Approximate values from a learned model for real and hypothetical materials (not simulated directly)

ML-r2SCAN run on AuZrMg in P6_3/mmc finished: reflectance at 650 nm = 52 %
ML-r2SCAN run on LaNi2Cu10 in Fmmm finished: reflectance at 650 nm = 63 %
ML-r2SCAN run on Rh14Ga24In7Zn2Mg8 in P6_3/mmc finished: reflectance at 650 nm = 57 %
ML-r2SCAN run on SnLi4Sb in P-3m1 finished: reflectance at 650 nm = 35 %
ML-r2SCAN run on V4Hf3Ga in Pmmm finished: reflectance at 650 nm = 54 %
ML-r2SCAN run on GaZn4Au3La2 in P-4m2 finished: reflectance at 650 nm = 63 %
ML-r2SCAN run on In3Ag4MgBa2 in P-4m2 finished: reflectance at 650 nm = 69 %
ML-r2SCAN run on Au2Ag8Ga14Ca13 in Cmcm finished: reflectance at 650 nm = 59 %